ML estimates:

* HfSiS/monolayer MoSSe (Se side down) contact: ML-r2SCAN+rVV10 with HSE06 band edges (remark: this method failed a lab check) Schottky barrier Φ_n 1.17 eV
* NaSnO2 in P6_3/mmc: ML-r2SCANh optical dielectric constant 3.92
* Cd in Ni at 600 K: ML-DFT (r2SCAN) ΔG_seg at grain boundaries -0.73 eV
* Ag6AuFe5 in P-6m2: ML-DFT (r2SCAN) ω_p 5.31 eV
* Mn2SrCaSi2O8 in P-3m1, (11-20) slab: ML-DFT (r2SCAN) IP 4.84 eV
* Cu4ZnSr in P3m1: ML-DFT (r2SCAN) shear modulus G 26.3 GPa
* CoNi2Rh in I-4m2: ML-DFT (r2SCAN) bulk modulus K 222 GPa
* Cs4SiS4 in P4_2/nmc, Si interstitial (Si_i), in the growth environment that most promotes this defect: ML-r2SCAN with HSE06 band edges (remark: further charges may be stable) E_form (E_F at midgap) 3.02 eV
* Cu2Ge in Pnma: ML-DFT (r2SCAN) intrinsic resistivity at 300 K 14.4 micro-ohm cm
* Ca2B2O5 in P-1, neutral B vacancy (V_B), B-rich chemical potentials: ML-DFT (r2SCAN) E_form 8.83 eV
* Y2MgGeO6 in P2_1/c: ML-r2SCANh ε_s 15.7
* K2Ba3Ni2H12 in R-3m: ML-DFT (r2SCAN) ion-clamped dielectric constant (r²SCAN) 4.45
* LaCu2 on AlGaN2(0001): ML-r2SCAN with HSE06 band edges (remark: this method failed a lab check) Schottky barrier Φ_n 1.07 eV
* Bi(SO4)F in C2/c, (10-1) slab, from the bulk band edges: ML-r2SCAN+U IP 8.04 eV
* orthorhombic RuB2(110) on a tetragonal Ba2OTe(001) substrate: ML-r2SCAN+rVV10 with HSE06 band edges (remark: this method failed a lab check) Schottky barrier Φ_n 0.95 eV
* K3SmSi2Se7 in P63/mcm: ML-DFT (r2SCAN) electron effective mass m* 0.91 m₀
* Zn2Sn in Cmcm, (110) slab: ML-DFT (r2SCAN) work function φ 4.25 eV
* Np4SbS3 in Cmmm: ML-DFT (r2SCAN) estimated band gap E_g 0.00 eV
* amorphous As17Ga5Te78: an ML model of a learned potential mass density (ρ) 5.61 g/cm³
* Ba3Na2Sr3Fe2S6O6 in R-3c: ML-r2SCAN+U bulk modulus K 55 GPa
* PdPt2Si2 in Pna2_1, Pt/Si site exchange, charge: 0: ML-DFT (r2SCAN) site-exchange energy for two neighboring atoms 2.17 eV
* largely disordered Ba3Nb gate on amorphous Al2O3: ML-DFT (r2SCAN) (remark: a learned potential made the glass; this method failed a lab check) WF_eff 3.13 eV
* HgTiO3 in C2/c, (010) slab: ML-DFT (r2SCAN) IP 7.00 eV
* cubic Co(100) on a tetragonal Ag2BaGeS4(100) substrate: ML-r2SCAN+rVV10 with HSE06 band edges (remark: this method failed a lab check) Schottky barrier Φ_n 1.18 eV
* BeSnP2 in P-4m2: ML-DFT (r2SCAN) (remark: without LO-TO splitting) top zone-centre optical mode 567 1/cm
* Ba3Se2O9 in P6_3/mmc: ML-DFT (r2SCAN) optical dielectric constant 3.46
* Nd2CdSb4 in P-4m2: ML-r2SCAN+rVV10 bulk modulus K 62 GPa
* amorphous Sr45Ta34La21 oxide: ML-r2SCAN+rVV10 (remark: a learned potential made the glass) modulus of elasticity in tension 67 GPa
* MgSiF6 in Fm-3m: ML-DFT (r2SCAN) electron effective mass m* 0.59 m₀
* Sc3Te3RhO12 in Ia-3, at 300 kelvin: ML-DFT (r2SCAN) isotopically pure lattice thermal conductivity 3.4 W/mK
* LaMg3In2 in Immm, (001) slab: ML-DFT (r2SCAN) work function φ 3.22 eV
* BaTi2Al20 in Fd-3m: ML-DFT (r2SCAN) ω_p 2.92 eV